Estimated by a model fitted to DFT

With ML-hybrid DFT (HSE06), we obtain for Ni in an interstitial position paired with vanadium in an interstitial position in polar orthorhombic hafnium dioxide (space group Pca2_1, No. 29) a binding energy E_b (Fermi energy at the conduction band edge, isolated defects minus complex) of 0.05 eV.

With ML-estimated HSE06, we obtain for Al occupying one Ti site immediately neighbouring a single K atom replacing Ti in tetragonal SrTiO3 an energy released by the reaction Al_Ti(-1) + K_Ti(+1) → Al_Ti–K_Ti(0) of 0.65 eV.

Calculations on the Ba_Zr-Cl_O complex in monoclinic ZrO2 with ML-estimated HSE06 yield a binding energy for Ba_Zr(+1) + Cl_O(+3) → Ba_Zr–Cl_O(+4) of 0.77 eV.

With ML-r2SCAN, we obtain for migration of interstitial magnesium in Si (space group Fd-3m) (diamond-cubic, charge 0) a migration barrier of 1.22 eV.

With ML-HSE06, we obtain for Sn(i) [0] in ZrSiO4 (space group I41/amd) (zircon-type) a migration enthalpy of 0.37 eV.

Calculations on a complex of a Ca_Ge substitution and nitrogen in place of one oxygen atom in α-quartz GeO2 with surrogate HSE06 (remark: shallow levels aren't counted) yield a +3/+2 ionization level above the VBM of 0.91 eV.

With surrogate r2SCAN, we obtain for Sb migration by the interstitial mechanism in SnO (space group P4/nmm) (tetragonal, charge +5) a hopping barrier for long-range diffusion of 1.61 eV.

With surrogate HSE06, we obtain for an arsenic atom occupying a silicon site beside an arsenic atom occupying a silicon site in hafnon, HfSiO4 (remark: shallow levels aren't counted) a +2/0 level, VBM-referenced of 4.15 eV.

With surrogate HSE06, we obtain for the nearest-neighbour configuration of N at an interstitial site and one Cd atom in place of a host Ga atom in wurtzite GaN a binding energy, neutral complex from neutral partners of 2.36 eV.

With ML-predicted HSE06, we obtain for C on O's site next to interstitial Mn in HfZrO4 (space group Pc) (an ordered alloy) (remark: shallow levels aren't counted) a +1/0 thermodynamic level (from VBM) of 3.24 eV.

With ML-estimated HSE06, we obtain for the C_Si-Sr_Si pair in α-quartz SiO2 (space group P3221) (remark: shallow levels aren't counted) an energy of the 0/-1 transition above the valence band top of 2.54 eV.

With estimated HSE06, we obtain for F migration by the vacancy mechanism in Ge (space group Fd-3m) (diamond-cubic, on Ge's site, paired with a vacancy of Ge, charge -1) an activation energy for migration of 1.49 eV.